According to ML-r2SCAN, Pd8Ru (space group I4/mmm) has a transverse elastic wave velocity vt of 2.35 km s⁻¹.